Machine-learning estimates, not calculations

Task: estimate the ML-r2SCAN+rVV10 result for NiSi(001)/PtCoO₂(11-20).
Answer: work of separation 3.1 J/m²